A fitted model's guesses for real and hypothetical materials

Crystal, Symmetry, Theory, m_h* [m_0]
triclinic sodium chromium neptunium sulfide Na3Cr3NpS8, #2, ML-DFT (r2SCAN), 7
tetragonal chromium titanium niobium oxide CrTiNbO6, #113, ML-r2SCAN+U, 6
orthorhombic nickel tin oxide NiSnO3, #62, ML-DFT (r2SCAN), 5
monoclinic Br4OPaRb, #12, ML-r2SCAN+rVV10, 2.2
triclinic C14H14CdO8, #2, ML-r2SCAN+rVV10, 9
K3VSe4, P-421c, ML-DFT (r2SCAN), 1.8
trigonal rubidium indium zirconium bromide RbInZrBr6, #163, ML-r2SCAN+rVV10, 5
monoclinic strontium bismuth sulfide Sr2Bi2S5, #12, ML-r2SCAN+rVV10, 0.7